Estimates for ideal, clean interfaces

Pm-3m YbHg(111) on I4/mmm In(001) was studied in estimated r2SCAN+rVV10, where its work of separation equals 1.68 J/m².

cubic Cu(110) deposited on cubic LaNi2(100) was studied in estimated r2SCAN+rVV10, where its work of separation equals 3.12 J/m².

hexagonal TaSi2(10-11) deposited on rhombohedral NaErS2(10-11) was studied in estimated r2SCAN+rVV10 (remark: this method failed a lab check: work of separation), where its work of separation equals 1.21 J/m².

Within estimated r2SCAN+rVV10, monoclinic CuAl(001) deposited on cubic LaSe(100) is found to have a work of separation of 1.64 J/m².